# Neural-network predictions for materials that may not exist (not simulated directly)

formula  functional  remark  formation energy [eV/atom]
glassy 85.7GeO₂·14.3In₂O₃  ML-r2SCAN+rVV10  a learned potential made the glass  -1.7